* CaO(110)/Cu(111) interface: ML-r2SCAN+rVV10 with HSE06 band edges electron injection barrier 2.26 eV
* MgTiO₃(101̄4)/La(111) interface: ML-r2SCAN+rVV10 with HSE06 band edges electron injection barrier 0.69 eV